Hf2Cu/α-Ga2O3(0001); ML-r2SCAN; interface energy per unit area -4.4 J/m^2
ZrHfB2 (R-3m); ML-r2SCAN; room-temperature resistivity 18 μΩ cm
IrLi4N2 (P6_3/mmc, No. 194); ML-r2SCANh; estimated band-gap energy 0.0 eV
CdAs (Pbca, No. 61), arsenic–cadmium anti-site defect pair, charge: 0; ML-r2SCAN; site-exchange energy for two neighboring atoms 2.2 eV
CdK2GeSe4 (Pca2_1, No. 29); ML-r2SCAN+rVV10; K0 24 GPa
MnYKO4 (Pnma, No. 62), at 300 K; ML-r2SCAN+U; kL (no isotope scattering) 5 W/mK
Mg(0001) on top of CaO(001); ML-r2SCAN+rVV10 with HSE06 band edges; Ec − EF at the interface 1.9 eV
Rb2PuF7 (P4mm); ML-r2SCAN+U; CBM effective mass 27 m_e
Fe2CaI8 (C2/m, No. 12); ML-r2SCAN+U+rVV10 and HSE06; static dielectric constant ε0 6.5
Be3BN3 (P6_3/mmc, No. 194), Al replacing Be (Al_Be), in the growth that favours it most; ML-r2SCAN with HSE06 band edges (remark: further charges may be stable); formation energy ΔEf with the Fermi level at the center of the bandgap 0.7 eV
GaZnZr6 (0 0 1) surface (P4/mmm, No. 123); ML-r2SCAN; γ_surf 1.7 J/m^2
amorphous Fe63Hf15B22; ML-r2SCAN (remark: a learned potential made the glass); material density 9.1 g/cc
Zr5Y (10-10) surface (P-62m, No. 189); ML-r2SCAN; γ_surf 1.7 J/m^2
W3Na2S4 (R-3, No. 148), neutral S vacancy defect (Vac_S), S-rich; ML-r2SCAN+rVV10; defect formation energy 3.7 eV
La0.5Bi0.5LuO3/LaScO3 interface on Ba0.5Sr0.5Zr0.5Ti0.5O3(001); an ML model of a dielectric-dependent hybrid+SOC (remark: this method failed a lab check); VBO (first layer relative to the second layer) 0.9 eV
Bi(0001) on top of YOF(0001); ML-r2SCAN+rVV10 with HSE06 band edges; Ec − EF at the interface 3.1 eV